Surrogate-model predictions for known or invented materials

When Sr4Zr2P2W2O11 (P1, triclinic) is calculated with ML-r²SCAN+rVV10 (remark: without LO-TO splitting), the top zone-centre optical mode is 897 1/cm.

When the β-Al0.5In0.25Ga1.25O3/β-(Al0.625Ga0.375)2O3 heterojunction on β-Al1.25Ga0.75O3(010) is calculated with an ML model of a dielectric-dependent hybrid + spin-orbit coupling (remark: this method failed a lab check), the CBO (β-Al1.25Ga0.75O3 − β-Al0.5In0.25Ga1.25O3) is 1.2 eV.